A machine-learned model estimated all of the following values to approximate the stated functional; they are not calculations or measurements. Some random noise has been added.

Estimated complex binding energy (neutral pair from neutral constituents, positive means attraction) for a complex of a Pt dopant on a Si site and a Ta dopant on a Si site in β-trisilicon tetranitride (estimated HSE06): about 4.4 eV.
We report the estimated r2SCAN impurity-modified work of separation for K(110) bonded to TaN-ended TaN(10-11) (tungsten carbide type) with F impurities at 1.3e15 cm⁻² in between (remark: not checked against measurements) as 0.1 J/m².
Next is a substitutional Cu impurity at the Si site next to a substitutional Ca impurity at the Ge site in zinc-blende Si0.5Ge0.5 (ordered alloy), where estimated HSE06 puts the binding energy (positive if they attract) (between neutral defects) at 1.93 eV.
In the case of the Li-B pair (Li_{i}–B_{Si}) in zinc-blende SiGe (alloy in an ordered configuration), the binding energy Eb for neutral defects (> 0 is attractive) from estimated HSE06 is 1.3 eV.
Estimated r2SCAN+rVV10 puts the work of separation for the Nb(110)/niobium monoxide-structured NbO(110) interface after the addition of N at an areal density of 11.0 nm^-2 (remark: this method has passed no lab check, and failed one on pairs that react) at 3.6 J/m².
For the segregation energy (negative when the best interface site is more stable than a site inside the semiconductor) for a single O interstitial at the buried interface of VSi2-covered SiGe(001) (remark: an idealized interface), the estimated r2SCAN value is -0.7 eV.
In this work, the segregation energy per dopant atom for a single Mo interstitial at the boundary between Ge(001) and a film of Cd (remark: an idealized interface) at the estimated r2SCAN level is -1.4 eV.
The estimated r2SCAN prediction for the work of separation (relaxed, with the impurity staying on whichever surface gives the lower energy) of a layer of Cr(110) on a substrate of TaN-ended TaN(11-21) (ε-TaN type) with 11.4 atoms of P per square nanometre sandwiched between them (remark: not checked against measurements) is 2.0 J/m².
Estimated r2SCAN predicts the work of separation (relaxed, with the impurity staying on whichever surface gives the lower energy) for Au(111) on scheelite-structured BaWO4(001) with an amount of S equivalent to 3/4 ML where the two meet (remark: not checked against measurements) to be 0.05 J/m².
Estimated HSE06 predicts the Eb (positive if bound) for neutral defects for silicon-site ruthenium adjacent to silicon-site cobalt (Ru_Si–Co_Si) in zinc-blende Si0.5Ge0.5 (F-43m, cubic, ordered mixed crystal) to be 0.65 eV.
Entry for one Zn atom in an interstitial position at the junction of LaGe and Si(111) (remark: an idealized interface): estimated r2SCAN segregation energy (minimum dopant energy over interface sites minus its energy within the semiconductor) = -2.2 eV.
Note that the estimated r2SCAN segregation energy (final minus initial energy as the dopant leaves the semiconductor interior for the best interface site) for In substituting for Si at an interface site in the ScSn2/Si(110) stack (remark: an idealized interface) is -1.4 eV.
Estimated complex binding energy (> 0 is attractive) for neutral defects for a defect pair of yttrium at a substitutional site and the niobium interstitial in Si (estimated HSE06): 2.17 eV.
For a Vac_Ca-Cr_i pair in CaF2 (Fm-3m), we find the estimated HSE06 pair binding energy for neutral defects (positive = bound) to be 10.1 eV.
Property: total binding energy (energy released on assembling the neutral cluster from isolated neutral defects); system: the vacancy-dopant cluster Zn2BeV in diamond-cubic germanium; estimated HSE06 value: 2.5 eV.
Our estimated HSE06 estimate of the binding energy (positive if they attract) (between neutral defects) for Li on Ge's site next to Sn on Si's site in zinc-blende SiGe (F-43m, an ordered alloy) is 1.10 eV.
At the estimated HSE06 level, the binding energy E_b (energy released on pairing) for neutral pair from neutral constituents for an O vacancy neighboring Nb at the Ga position (V_O–Nb_Ga) in monoclinic InGaZnO₄ (No. 10, an ordered alloy) is -0.51 eV.
Turning to a copper–selenium defect pair (Cu_i–Se_Ge) in diamond-cubic germanium (Fd-3m), the estimated HSE06 binding energy of the complex for neutral defects (isolated defects minus complex) amounts to about 0.84 eV.
